At the ML-DFT (r2SCAN) level, the amorphous SiO2/HfO2 interface modified by an oxide layer of 75 at.% Sr and 25 at.% Ce on a cation basis (remark: a learned potential made the glass; this method failed a lab check; the HfO2 is largely crystalline) shows a ΔV_T of -0.912 V.
According to ML-DFT (r2SCAN), the (1 0 0) surface plane of AlLiTe2 in Pna21 has a surface energy γ of 0.35 J/m2.